Machine-learning estimates, not calculations

Q: What does surrogate r2SCAN give for Mg migration by the vacancy mechanism in SiC (P63mc) (4H, on Si's site, paired with a vacancy of Si, charge -1)?
A: The migration barrier is 4.18 eV.

Q: What does ML-estimated HSE06 give for migration of the C_O–v_O pair in θ-aluminum oxide (C2/m) (2+ charge state)?
A: The migration barrier is 2.83 eV.

Q: What does ML-estimated r2SCAN give for Ti diffusing interstitially in polar orthorhombic hafnia (Pca21) (neutral charge state)?
A: The migration barrier is 2.36 eV.